Formula  Space group  Theory  Hole mass [m_e]
CaY2H8  Immm  ML-r2SCAN  0.40
monoclinic Sr2InMoO6  P21/c, no. 14  ML-r²SCAN+U  5.5
γ-Cd(OH)2  -  ML-r2SCAN  2.06
Si24H14Br12N4O8Sn2  P-1  ML-r²SCAN+rVV10  3.3